ML-r2SCAN gives the gallium–nitrogen anti-site defect pair in cubic titanium gallium nitride Ti3GaN (#221) (charge: 0) an E_f (close antisite pair) of 5.38 eV. ML-r2SCAN predicts that the copper–indium anti-site defect pair in orthorhombic copper indium phosphide Cu3InP3 (#62) (charge: 0) has an E_f (close antisite pair) of 0.96 eV. ML-r2SCAN gives the lutetium–yttrium anti-site defect pair in rhombohedral yttrium lutetium oxide Y3LuO6 (#148) (charge: 0) an E_f (close antisite pair) of 0.18 eV. ML-r2SCAN gives Sn and Zr on each other's sites in Zr12ZnFe2Sn6 (Imm2) (charge: 0) an E_f (close antisite pair) of 1.65 eV. ML-r2SCAN predicts that the boron–aluminum anti-site defect pair in monoclinic Al7BN8 (#8) (charge: 0) has an E_f (close antisite pair) of 0.25 eV. ML-r2SCAN predicts that the indium–magnesium anti-site defect pair in tetragonal sodium magnesium indium sulfide NaMg2InS4 (#121) (charge: 0) has an E_f (close antisite pair) of 0.41 eV. ML-r2SCAN gives Cd and Te on each other's sites in PbCdTeO6 (P321) (charge: 0) an E_f (close antisite pair) of 4.89 eV. ML-r2SCAN gives Mg and S on each other's sites in MgGa2S4 (P-42m) (charge: 0) an E_f (close antisite pair) of 5.86 eV. ML-r2SCAN+rVV10 gives the tin–yttrium anti-site defect pair in monoclinic francium yttrium tin selenide FrYSnSe3 (#11) (charge: 0) an E_f (close antisite pair) of 1.31 eV. ML-r2SCAN+rVV10 predicts that Mn and Ni on each other's sites in Ni3MnTe4 (P-3m1) (charge: 0) has an E_f (close antisite pair) of 0.42 eV. ML-r2SCAN gives the zinc–vanadium anti-site defect pair in monoclinic zinc metavanadate (#12) (charge: 0) an E_f (close antisite pair) of 2.31 eV. ML-r2SCAN predicts that Mn and Nb on each other's sites in MnNb3S6 (P6322) (charge: 0) has an E_f (close antisite pair) of 1.97 eV. ML-r2SCAN+U gives Bi and Na on each other's sites in NaBiO3 (R-3) (charge: 0) an E_f (close antisite pair) of 2.85 eV. ML-r2SCAN gives the tantalum–bismuth anti-site defect pair in monoclinic Ta3Bi8Y4SbO28 (#10) (charge: 0) an E_f (close antisite pair) of 1.75 eV. ML-r2SCAN+U gives the scandium–barium anti-site defect pair in orthorhombic Mo8Sc7PrBa16O48 (#69) (charge: 0) an E_f (close antisite pair) of 3.46 eV. ML-r2SCAN gives the silicon–tin anti-site defect pair in monoclinic SnNiSi2O7 (#5) (charge: 0) an E_f (close antisite pair) of 2.55 eV. ML-r2SCAN predicts that Gd and Y on each other's sites in Gd7YO12 (I212121) (charge: 0) has an E_f (close antisite pair) of -0.03 eV. ML-r2SCAN gives the palladium–zinc anti-site defect pair in rhombohedral Y-Pd-Zn compound Y3Pd7Zn2 (#166) (charge: 0) an E_f (close antisite pair) of 0.66 eV. ML-r2SCAN predicts that the neptunium–silicon anti-site defect pair in tetragonal neptunium manganese silicide NpMn2Si2 (#139) (charge: 0) has an E_f (close antisite pair) of 4.69 eV. ML-r2SCAN+rVV10 predicts that the tin–bismuth anti-site defect pair in triclinic bismuth copper tin sulfide BiCu3SnS4 (#1) (charge: 0) has an E_f (close antisite pair) of 0.31 eV. ML-r2SCAN predicts that In and Nb on each other's sites in Nb2In2C (P63/mmc) (charge: 0) has an E_f (close antisite pair) of 3.80 eV. ML-r2SCAN gives the beryllium–arsenic anti-site defect pair in tetragonal BeSiAs2 (#115) (charge: 0) an E_f (close antisite pair) of 2.70 eV. ML-r2SCAN gives the hafnium–tin anti-site defect pair in tetragonal hafnium tin selenide HfSnSe (#129) (charge: 0) an E_f (close antisite pair) of 3.19 eV. ML-r2SCAN predicts that the gallium–silicon anti-site defect pair in orthorhombic Sr2GaSi5Ru5 (#25) (charge: 0) has an E_f (close antisite pair) of 0.12 eV.